Estimates for ideal, clean interfaces

Task: estimate the surrogate r2SCAN+rVV10 result for Im-3m Mo(111) on Fd-3m YNi2(111).
Answer: W_sep 3.63 J/m2